Machine-learning estimates, not calculations

- monoclinic HfO2 (P2_1/c), complex of Sr incorporated on the Hf sublattice and the Mn interstitial: estimated HSE06 hybrid DFT E_bind for Sr(Hf)′′ + Mn(i)^•••• -> (Sr(Hf)-Mn(i))^•• (isolated defects minus complex) 2.47 eV
- ordered Hf0.5Zr0.5O2 (Pc), complex of Mg incorporated on the Hf sublattice and the H interstitial, ordered mixed crystal: ML-predicted HSE06 hybrid DFT E_bind for Mg(Hf)′′ + H(i)′ -> (Mg(Hf)-H(i))′′′ (isolated defects minus complex) -0.03 eV
- baddeleyite (ZrO2), complex of Y incorporated on the Zr sublattice and the O self-interstitial: estimated HSE06 hybrid DFT E_bind for Y(Zr)^× + O(i)^•• -> (Y(Zr)-O(i))^•• (isolated defects minus complex) 0.77 eV
- alpha-Al2O3 (R-3c), complex of As incorporated on the O sublattice and P incorporated on the O sublattice: ML-estimated HSE06 hybrid DFT E_bind for As(O)^•• + P(O)^••• -> (As(O)-P(O))^••••• (isolated defects minus complex) 0.7 eV
- 2H-WS2 (P6_3/mmc), complex of O incorporated on the S sublattice and Si incorporated on the W sublattice: ML-HSE06 hybrid DFT E_bind for neutral pair from neutral constituents (isolated defects minus complex) 0.2 eV
- ZnGaInO4 (P2/m), complex of Ge incorporated on the In sublattice and Na incorporated on the Ga sublattice, ordered mixed crystal: surrogate HSE06 hybrid DFT E_bind for Ge(In)^• + Na(Ga)′′ -> (Ge(In)-Na(Ga))′ (isolated defects minus complex) 0.85 eV
- 4H-SiC, complex of Be incorporated on the C sublattice and the vanadium interstitial: ML-predicted HSE06 hybrid DFT E_bind for Be(C)′ + vanadium(i)^• -> (Be(C)-vanadium(i))^× (isolated defects minus complex) 3.16 eV
- wurtzite AlN (P63mc), Se on N's site next to Sn on Al's site: ML-predicted HSE06 hybrid DFT E_bind for Se(N)^• + Sn(Al)′ -> (Se(N)-Sn(Al))^× (isolated defects minus complex) 1.18 eV
- alpha-SnO, complex of Ge incorporated on the Sn sublattice and Y incorporated on the Sn sublattice: ML-estimated HSE06 hybrid DFT E_bind for Ge(Sn)^× + Y(Sn)^• -> (Ge(Sn)-Y(Sn))^• (isolated defects minus complex) 0.09 eV
- diamond-cubic Ge, complex of a Bi substitutional and a Te substitutional: ML-estimated HSE06 hybrid DFT E_bind for neutral pair from neutral constituents (isolated defects minus complex) 0.33 eV
- diamond cubic Si (Fd-3m), complex of an Al substitutional and a Br substitutional: ML-predicted HSE06 hybrid DFT E_bind for Al(Si)′ + Br(Si)^• -> (Al(Si)-Br(Si))^× (isolated defects minus complex) 1.33 eV
- alpha-BeO, complex of Nb incorporated on the Be sublattice and a vacant Be site: ML-estimated HSE06 hybrid DFT E_bind for Nb(Be)^× + Va(Be)′′ -> (Nb(Be)-Va(Be))′′ (isolated defects minus complex) 0.67 eV